compound	space group	system	theory	remark	result
O15Si3Sr3Ti2Zr	C2/c, no. 15	-	ML-PBE0	without LO-TO splitting	highest zone-center phonon frequency 1044 cm⁻¹
Ca5Pd4Pt	P4/mmm	-	ML-r2SCAN	-	shear modulus 26.5 GPa
germanium carbide	P3m1, no. 156	substitutional As impurity at the Ge site	an ML model of the study of a defect (r²SCAN, against HSE06's band edges)	further charges may be stable	defect's formation energy in mid-gap, under the growth that favours it 1.07 eV
Sr2CuO2F2	I4/mmm	-	ML-HSE06	-	electronic permittivity 3.44
germanium	Fd-3m, no. 227	substitutional As	ML-r²SCAN with HSE06 band edges	further charges may be stable	transition level above valence band (+1/0) 0.87 eV
AsHgSe3SnTl2(10-1)	Pc, no. 7	-	ML-r2SCAN	-	ionization potential 4.76 eV
GaSSr3	Pnma, no. 62	-	ML-r2SCAN	-	resistivity at 300 K 122 μΩ cm
Cu(111) deposited on BaO-terminated BaSnO3(001)	-	-	ML-r²SCAN+rVV10	this method failed a lab check	work of separation 0.71 J/m²
Cl2SnTe2Zr	P-3m1, no. 164	-	ML-r²SCAN+D4	-	bulk modulus 19.9 GPa
amorphous 49.7SrO·34.7BaO·15.6Ta2O5	-	-	ML-r²SCAN with HSE06's shift	a learned potential made the glass; this method failed a lab check	predicted Tauc gap 4.82 eV
amorphous Co54Ti27Te19 oxide	-	-	ML-r²SCAN+rVV10	a learned potential made the glass	Young's modulus 85 GPa
CGa6N16Si5Zn3(20-21)	P-62m, no. 189	-	ML-r2SCAN	-	ionization potential 5.21 eV
Li2S7Ti3	P21/m, no. 11	neutral S vacancy, sulfur chemical potential at its upper limit	ML-r2SCAN	-	formation energy 1.09 eV
FeAu/amorphous SiO2 gate stack	-	-	ML-r2SCAN	a learned potential made the glass	unrelaxed work of separation 0.16 J/m²
LaLiOTe(112)	P4/nmm, no. 129	-	ML-r²SCAN+rVV10	-	ionization potential 4.38 eV
Mg2SnGeN4	I-4	-	ML-HSE06	-	predicted band gap 2.96 eV
SrBiF5	C2/c	-	ML-r2SCAN	-	mean linear thermal expansion at 300 K 15.9 ppm/K
amorphous As12Sb36Se52	-	-	ML-r²SCAN+rVV10	a learned potential made the glass	density 5.17 g/cm³
2L-Ca2N	-	-	ML-r²SCAN+rVV10	this method failed a lab check	work of separation 0.504 J/m²
YOF(0001) (R-3m)/Ba3SnO(100) (Pm-3m) interface	-	-	ML-r²SCAN+rVV10	this method failed a lab check	work of separation 0.51 J/m²
CoNa2O6Pt2	C2/m, no. 12	-	ML-r²SCAN+U	-	shear modulus 46.5 GPa
CO5Sr2Zn	I4/m, no. 87	-	ML-r²SCAN and HSE06	-	electronic permittivity 3.13
amorphous Co63B12P25	-	-	ML-r2SCAN	a learned potential made the glass	density 7.42 g/cm³
Os(0001)/1L-PdSe2 junction	-	-	ML-r²SCAN+rVV10 with HSE06 band edges	this method failed a lab check	electron barrier 1.10 eV
GeO2Sr(010)	P21/c, no. 14	-	ML-r2SCAN	-	ionization potential 4.09 eV
Si0.03125Ge0.96875/AlAs0.9375P0.0625 on AlP(110)	-	-	ML-HSE06 + SOC	this method failed a lab check	hole barrier from the first layer into the second 1.33 eV
Zn3(PO4)2·2H2O	C2/c, no. 15	-	ML-r2SCAN	-	shear modulus 26.6 GPa
LaGa3Ni2Hg3	P63mc	-	ML-r2SCAN	-	predicted band gap 0.00 eV
Th2Zn3Ge	Fmmm	-	ML-r2SCAN	-	predicted band gap 0.00 eV
Ba5Na2O15Os3(11-23)	R3, no. 146	-	ML-r2SCAN	-	surface energy 0.66 J/m²
ErKMgTe3	Cmcm, no. 63	Er antisite on the Mg site, under the most favorable growth conditions for the defect	ML-r²SCAN+rVV10 with HSE06 band edges	further charges may be stable	formation energy with Fermi level in mid gap 0.54 eV
Fm-3m HfO2(110) on Fm-3m SnTe(110)	-	-	ML-r²SCAN+rVV10 with HSE06 band edges	-	valence offset (film less substrate) -3.79 eV